A fitted model's guesses for known or invented materials (not first-principles results).

When the (011) surface of MoRu3P2 (Pmc21) is calculated with ML-r²SCAN, the work function φ is 4.62 eV. When the a-SiO2/titanium oxide/a-HfO2 heterostructure is calculated with ML-r²SCAN (remark: a learned potential made the glass; this method failed a lab check; the HfO2 is largely crystalline), the shift in threshold voltage is -0.090 V. We ran ML-r²SCAN on Ga5S3Sb3 (Cm) (temperature: 300) and found that its isotope-pure κph at T = 300 K, averaged over directions (BTE, r2SCAN) is 6.8 W/(m K). We ran ML-r2SCAN+rVV10 with HSE06 band edges on In (101)/1L MoS2 (remark: this method failed a lab check) and found that its n-type Schottky barrier height is 0.24 eV. When amorphous Co55B30Fe15 is calculated with ML-r²SCAN (remark: a learned potential made the glass; the modulus is about 15% above a fully relaxed glass's), the elastic modulus (E) is 203 GPa. We ran ML-r²SCAN on LaLi3Sb2 (P-3m1) and found that its effective hole mass is 0.316 m_0. When a PtSi (011) [Pnma] contact to BAs (110) [F-43m] is calculated with ML-r2SCAN+rVV10 with HSE06 band edges (remark: this method failed a lab check), the n-type Schottky barrier height is 1.46 eV. We ran ML-RPBE on the (100) surface of ScNiGe3 (Cmmm) and found that its adsorption energy of atomic hydrogen at the GGA-RPBE level is -0.21 eV. We ran ML-HSE on AsCrO7Y2 (P-1) and found that its electronic dielectric constant is 3.90. When the MnSe homobilayer is calculated with ML-r2SCAN+rVV10 (remark: this method failed a lab check), the ideal work of separation is 0.350 J/m^2. We ran ML-r2SCAN+rVV10 with HSE06 band edges on Pnnm InS(010) on Fm-3m GeTe(100) and found that its valence band step from GeTe to InS is -1.51 eV. We ran ML-r²SCAN on H2La2LiO8Si2Tl (R3m) and found that its modulus of rigidity is 37.3 GPa. When amorphous Al0.46Si0.46Y0.08O1.58N0.1 is calculated with an ML model of a learned potential, the volumetric mass density is 2.80 g/cc. When CNSiTl (P3m1) (T/K = 300) is calculated with ML-r²SCAN, the κL (isotopically pure) is 47 W/(m K). When Y in Co at 650 K is calculated with ML-r²SCAN, the intergranular segregation free energy is -1.51 eV. When AsCeO4 (P6222) (T/K = 300) is calculated with ML-r2SCAN+U, the κL (isotopically pure) is 3.7 W/(m K).